Estimates for ideal, clean interfaces

We ran surrogate r2SCAN+rVV10 on tetragonal Ti<sub>5</sub>Te<sub>4</sub> (100)/rock-salt KI (100) (remark: this method failed a lab check: work of separation) and found that its work of separation is 0.2 J/m².